Machine-learning estimates for possibly hypothetical materials (not simulated directly):

Crystal, Space group, Theory, Phonon-limited resistivity at 300 K [μΩ cm]
Sc2ReB6, P6/mmm, ML-DFT-PBEsol, 12.6
SmFeBi2TeAs, P63/mmc, ML-DFT-r2SCAN, 89
Sb5Os3Se7, P-3m1, ML-PBEsol with spin–orbit coupling, 126
Mn2Nb2Fe2Cu7Ni, Cmmm, ML-DFT-r2SCAN, 35.3
Fe6AlSn, P4/mmm, ML-DFT-r2SCAN, 18.4
RhIrB, Fdd2, ML-PBEsol with spin–orbit coupling, 71
ScCo2RuC, P4/mmm, ML-DFT-r2SCAN, 25.6
Sc3Tb2Te, Immm, ML-DFT-r2SCAN, 106
GdPd2Si2, I4/mmm, ML-DFT-r2SCAN, 17.9
Nb3SbTe3, P63/m, ML-PBEsol with spin–orbit coupling, 131
Rh7AsP3, R3m, ML-DFT-r2SCAN, 21.8
SrPd2In, Pna21, ML-PBEsol with spin–orbit coupling, 26.7
SrCu2Al3, Cmcm, ML-DFT-r2SCAN, 18.8
TiRh2F2, I4/mmm, ML-DFT-r2SCAN, 29.6
Sr2CuRh6, I41/amd, ML-DFT-r2SCAN, 64
CaRhZr4, P4/mmm, ML-DFT-r2SCAN, 50
Ti3Cd2C2, R-3m, ML-DFT-PBEsol, 16.9
Ti2CrMoS2N2, P-3, ML-DFT-r2SCAN, 102
ThTi16Sn3As20, Fmmm, ML-DFT-r2SCAN, 67
Cu7Hg6, I-43m, ML-DFT-r2SCAN, 13.7
Zr5CBi3, P63/mcm, ML-DFT-r2SCAN, 141
Y3Ge4Pd3Rh4, Amm2, ML-DFT-r2SCAN, 49
Nb5Al6, P63/mcm, ML-DFT-r2SCAN, 53
YCo13, Fm-3c, ML-DFT-PBEsol, 15.4